Estimates for ideal, clean interfaces

Q: What does ML-predicted r2SCAN+rVV10 give for I4/mmm VNi3(001) on R32 Ni3S2(10-11)?
A: The work of separation is 3.39 J/m².

Task: estimate the ML-predicted r2SCAN+rVV10 result for I-43d Y2C3(100) on P21/m ZrTe3(001).
Answer: work of separation 1.43 J/m²

Q: What does ML-predicted r2SCAN+rVV10 give for Pmmn Cu₃Al(021) with a Pm-3m CoGa(111) overlayer?
A: The work of separation is 3.35 J/m².

Task: estimate the ML-predicted r2SCAN+rVV10 result for R-3c Al2O3(01-12) on I41/a BaAu2O4(110).
Answer: work of separation 1.35 J/m²

Q: What does ML-predicted r2SCAN+rVV10 give for I4/m Ti₅Te₄(110) with a Fm-3m ScS(100) overlayer?
A: The work of separation is 0.76 J/m².

Task: estimate the ML-predicted r2SCAN+rVV10 result for Pnma Ir2Si(010) on P3121 Te(10-10) (remark: this method failed a lab check: work of separation).
Answer: work of separation 1.95 J/m²

Q: What does ML-predicted r2SCAN+rVV10 give for C2/m TaSb₂(20-1) with a R-3m Bi₃Se₄(0001) overlayer?
A: The work of separation is 0.31 J/m².

Q: What does ML-predicted r2SCAN+rVV10 give for Fd-3m ZnAl₂O₄(100) with a F-43m GaP(110) overlayer?
A: The work of separation is 2.05 J/m².

Task: estimate the ML-predicted r2SCAN+rVV10 result for Pc Ag₂ZnSiO₄(010) with a P6/mmm ScB₂(11-20) overlayer (remark: this method failed a lab check: work of separation).
Answer: work of separation 2.78 J/m²

Task: estimate the ML-predicted r2SCAN+rVV10 result for P6₃/mmc MoS₂(0001) with a Fd-3m YPt₂(111) overlayer (remark: this method failed a lab check: work of separation).
Answer: work of separation 1.5 J/m²

Q: What does ML-predicted r2SCAN+rVV10 give for Ca(111)/NiSi₂(111) (remark: this method has passed no lab check, and failed one on pairs that react)?
A: The work of separation is 2.71 J/m².

Task: estimate the ML-predicted r2SCAN+rVV10 result for Fm-3m Ag(111) on Fm-3m Yb(111).
Answer: work of separation 2.16 J/m²